{"compound": "CCrGaHf", "space_group": "P6_3mc, no. 186", "method": "ML-r2SCAN meta-GGA", "reflectivity (650 nm) [%]": 52.4}